Values estimated by a neural network

Task: estimate the ML-HSE06 + SOC result for the junction between MgTe and HgCdTe (Hg content 50%) on CdTe(001) (remark: this method failed a lab check).
Answer: electron barrier from the first layer into the second -1.57 eV

Q: What does ML-HSE06 + SOC give for the junction between In0.5625Al0.0625Ga0.375As and InAsP (P content 56.25%) on InP(001) (remark: this method failed a lab check)?
A: The electron barrier from the first layer into the second is 0.07 eV.